Estimated by a model fitted to DFT

Crystal; Space group; Case; Theory; Remark; Result
β-Ga2O3; -; first-neighbour pair formed by the Li interstitial and a single I atom replacing O; ML-estimated HSE06; shallow levels aren't counted; position of the +4/+3 level above the VBM 0.31 eV
monoclinic ZrO2; -; As_O-F_i complex; ML-estimated HSE06; shallow levels aren't counted; E(+2/+1) − E_VBM 2.46 eV
fluorite CaF2; -; In substituting for Ca next to substitutional Ti on the Ca sublattice; ML-estimated HSE06; shallow levels aren't counted; +1/0 level relative to the VBM 7.61 eV
bixbyite In2O3; Ia-3; vacancy on the O sublattice and a single Ca atom replacing In side by side; estimated HSE06; shallow levels aren't counted; thermodynamic charge transition level (+2/+1) from the valence band 0.07 eV
polar orthorhombic HfO2; -; Be_Hf-O_i pair; ML-predicted HSE06; shallow levels aren't counted; transition level above valence band (0/-2) 1.86 eV
α-Al2O3; -; Cl on O's site next to Ge on Al's site; ML-HSE06; shallow levels aren't counted; transition level above valence band (-1/-2) 7.34 eV
3C-SiC; -; Be on Si's site next to Zn on C's site; ML-predicted HSE06; shallow levels aren't counted; position of the +1/0 level above the VBM 0.49 eV
wurtzite GaN; P63mc; substitutional Ti on the Ga site paired with Ge substituting for Ga at nearest-neighbour distance; ML-HSE06; shallow levels aren't counted; transition level above valence band (+2/+1) 2.37 eV
cubic BN; -; Al on B's site next to W on B's site; estimated HSE06; shallow levels aren't counted; energy of the +2/+1 transition above the valence band top 2.48 eV
zircon, ZrSiO4; -; B on Si's site next to C on Zr's site; ML-predicted HSE06; shallow levels aren't counted; transition level above valence band (+1/0) 0.82 eV
cubic diamond (C); -; N atom occupying a C site paired with a Mn_i interstitial; ML-predicted HSE06; shallow levels aren't counted; +1/0 level, VBM-referenced 3.23 eV
HfZrO4; Pc; Ca_Hf-V_O complex, an ordered alloy; ML-predicted HSE06; shallow levels aren't counted; location of ε(-1/-2) above the valence band edge 4.66 eV
anatase TiO2; I41/amd; Sn_Ti-V_Ti pair; surrogate HSE06; shallow levels aren't counted; 0/-4 level, VBM-referenced 1.89 eV
hafnon, HfSiO4; -; C_O-La_Hf pair; surrogate HSE06; shallow levels aren't counted; ε(+5/+3) − E_V 2.1 eV
wurtzite AlN; -; Co interstitial beside Ca on the Al site; surrogate HSE06; shallow levels aren't counted; +1/0 level relative to the VBM 2.28 eV
cubic CeO2; -; As-on-Ce substitution and Al occupying one Ce site side by side; estimated HSE06; shallow levels aren't counted; thermodynamic charge transition level (+1/0) from the valence band 0.88 eV
ZB GaAs; -; vacancy on the As sublattice in the first coordination shell of Sr occupying one Ga site; ML-predicted HSE06; shallow levels aren't counted; transition level for 0/-2 relative to the VBM 1.1 eV
zinc-blende GaSb; -; complex of interstitial F and a Mn atom at an interstitial site; ML-HSE06; shallow levels aren't counted; ε(+1/0) referenced to the valence band edge 0.28 eV
2H-WSe2; -; complex of Ca substituting for W and Zr at a W site; estimated HSE06; shallow levels aren't counted; transition level above valence band (-2/-3) 1.24 eV
zinc-blende GaP; -; single Be interstitial next to Al substituting for Ga; ML-predicted HSE06; shallow levels aren't counted; transition level above valence band (+2/0) 1.21 eV
silicon; -; Au on Si's site next to Pt on Si's site; ML-HSE06; shallow levels aren't counted; -1/-2 ionization level above the VBM 1.04 eV
β-Si3N4; -; Sn at a site normally held by Si in the first coordination shell of a single Li interstitial; estimated HSE06; shallow levels aren't counted; ε(+1/-1) referenced to the valence band edge 3.36 eV
Si2N2O; Cmc21; B replacing a Si atom next to In at a Si site; estimated HSE06; shallow levels aren't counted; (0/-1) level measured from the valence band maximum 1.24 eV
α-quartz SiO2; -; Sc occupying one Si site adjacent to Ga substituting for Si; ML-predicted HSE06; shallow levels aren't counted; ε(-1/-2) referenced to the valence band edge 3.27 eV
wurtzite ZnO; P63mc; I_O-Zr_Zn pair; ML-estimated HSE06; shallow levels aren't counted; position of the +3/+1 level above the VBM 2.41 eV
MgO; Fm-3m; O vacancy as a nearest neighbour of the Mg monovacancy; ML-HSE06; shallow levels aren't counted; thermodynamic charge transition level (+1/0) from the valence band 0.41 eV
rutile GeO2; P42/mnm; nearest-neighbor pair of molybdenum at a germanium site and an Al_Ge substitution; estimated HSE06; shallow levels aren't counted; 0/-1 thermodynamic level (from VBM) 3.42 eV
rhombohedral LaAlO3; -; Be on Al's site next to interstitial Fe; ML-estimated HSE06; shallow levels aren't counted; thermodynamic charge transition level (0/-1) from the valence band 4.26 eV
crystalline InGaZnO4, with Ga and Zn ordered in rows; -; complex of a Na interstitial and an O interstitial; ML-estimated HSE06; shallow levels aren't counted; +2/+1 thermodynamic level (from VBM) 0.29 eV